# Machine-learning estimates for real and hypothetical materials (not first-principles results)

3C-SiC(110) covered by MgCu2 was studied in ML-r²SCAN with HSE06 band edges (remark: this method failed a lab check), where its barrier height Φ_Bn equals 0.7 eV.

Within ML-r²SCAN, the a-SiO2/a-HfO2 interface with Ga–Yb oxide interlayer (cation ratio 75:25) (remark: a learned potential made the glass; this method failed a lab check; the HfO2 is largely crystalline) is found to have a V_t shift of 0.04 V.

Within ML-r²SCAN+rVV10, P42/mnm RuO2(100) on Pm-3m Ca3PN(110) (remark: this method failed a lab check) is found to have an interface separation energy of 1.6 J m⁻².

Within ML-r²SCAN, Al9GaZn2 [P4/mmm] is found to have a shear modulus μ of 35 GPa.

Pd8Fe2Cr(11-1) [C2/m] was studied in ML-r²SCAN, where its specific surface energy equals 1.8 J m⁻².

Within an ML model of the study of a defect (r²SCAN, against HSE06's band edges), the La(Si) defect in ZnBeSi2As4 [I-4] (remark: further charges may be stable) is found to have a defect formation energy at mid-gap under the most favorable growth conditions of 2.8 eV.

amorphous La34Zr24Hf21Mg21 oxide was studied in ML-r²SCAN+rVV10 (remark: a learned potential made the glass), where its material density equals 6.3 g cm⁻³.

The oxygen–aluminum anti-site defect pair in Al2Mg25O28 [C2/m] (charge: 0) was studied in ML-r²SCAN, where its antisite pair formation energy (nearby sites) equals 11.6 eV.

P42/nmc ZrO2(001) on Cmc21 K2S3(010) was studied in ML-r²SCAN+rVV10 (remark: this method failed a lab check), where its interface separation energy equals 0.7 J m⁻².

crystalline Zr on top of a-HfSiO4, with 4.5 O/nm² at the interface was studied in ML-r²SCAN (remark: a learned potential made the glass; this method failed a lab check), where its metal gate effective work function equals 3.9 eV.

Within ML-r²SCAN, LaLu on top of a-HfO2, with 7 O/nm² at the interface (remark: a learned potential made the glass) is found to have an unrelaxed work of separation of 3.7 J m⁻².

Within ML-r²SCAN, the aluminum–strontium anti-site defect pair in Al4SrO7 [C2/c] (charge: 0) is found to have an antisite pair formation energy (nearby sites) of 5.2 eV.

Within ML-r²SCAN+rVV10 with HSE06 band edges, a monoclinic Nb2Se3(10-1) contact on rhombohedral Al2O3(0001) (remark: this method failed a lab check) is found to have a barrier height Φ_Bn of 5.5 eV.

Within ML-r²SCAN, the (010) surface of Tm4FeN2 [Cmcm] is found to have a specific surface energy of 1.3 J m⁻².

Within ML-r²SCAN+U, Ba6Sr4Mg2Si2OsTa2W3O30 [P3m1] is found to have an optical dielectric constant of 5.0.

Sc(HSeO3)2·4H2O [C2/c] was studied in ML-r²SCAN+rVV10 (remark: without LO-TO splitting), where its highest optical phonon frequency at Γ equals 3646 cm-1.